Estimates from a network trained on simulations for materials that may not exist (not calculations).

monoclinic Ra4Pt5Cd (C2/m, No. 12) | ML-r2SCAN+rVV10 (remark: without LO-TO splitting) | highest optical phonon frequency at Γ 152 cm⁻¹
lanthanum hexaboride (111)/palladium(111) interface | ML-r2SCAN+rVV10 (remark: this method failed a lab check) | work of separation 3.05 J/m2
triclinic AgHf14ZrO32 (P1, No. 1) | an ML model of an optimally tuned hybrid with spin-orbit coupling | estimated Eg 2.17 eV
HfV2Ni5Pt6Au4 (P4mm), (101) surface | ML-r2SCAN meta-GGA | electron work function 4.78 eV
α-SrTa2O6(100) on a cubic cesium lead bromide (100) substrate | ML-r2SCAN+rVV10 with HSE06 band edges | valence band step from CsPbBr3 to SrTa2O6 -3.27 eV
interface of β-Al1.5In0.25Ga0.25O3 with β-Ga1.25Al0.75O3, pseudomorphic on β-Al0.5Ga1.5O3(001) | an ML model of a dielectric-dependent hybrid+SOC (remark: this method failed a lab check) | valence band step from β-Al0.75Ga1.25O3 to β-Al1.5In0.25Ga0.25O3 -0.20 eV
Sc6Ga2B (Fm-3m) | ML-r2SCAN meta-GGA | room-temperature resistivity 112 uOhm cm
orthorhombic Ba4TeS3 (Cmmm, No. 65) | ML-r2SCAN+rVV10 | mh* 0.81 m0
cubic Li5PdMg8 (F-43m, No. 216) | ML-r2SCAN meta-GGA | bulk modulus B0 32.9 GPa
amorphous silica with a manganese overlayer | ML-r2SCAN meta-GGA (remark: a learned potential made the glass) | unrelaxed Wad 1.37 J/m2
monoclinic Pd6Au5Zn (P2/m, No. 10) | ML-r2SCAN meta-GGA | ħω_p 5.51 eV
Pt3Ru on amorphous ZrO2 | ML-r2SCAN meta-GGA (remark: a learned potential made the glass) | unrelaxed Wad 1.67 J/m2